Estimates for ideal, clean interfaces

formula  theory  remark  work of separation [J/m2]
Fm-3m NiO(100) on P63mc ZnO(10-10)  ML-r2SCAN+rVV10  -  1.2
tetragonal SrS2(001)/cubic BaO(100) stack  ML-r2SCAN+rVV10  -  0.4
orthorhombic K2SO4(001)/orthorhombic InS(010) stack  ML-r2SCAN+rVV10  -  0.2
cubic Ac(110)/cubic ThRh3(111) stack  ML-r2SCAN+rVV10  -  2.9
cubic ScAl3(110)/cubic LaB6(111) stack  ML-r2SCAN+rVV10  -  1.7
orthorhombic CrB4(101)/tetragonal Cu2CdSnS4(001) stack  ML-r2SCAN+rVV10  this method failed a lab check: work of separation  1.2
P63/mmc Sm(0001) on Fm-3m ThN(111)  ML-r2SCAN+rVV10  -  3.1
cubic Co2MnGa(110)/orthorhombic CaTiO3(001) stack  ML-r2SCAN+rVV10  this method failed a lab check: work of separation  1.7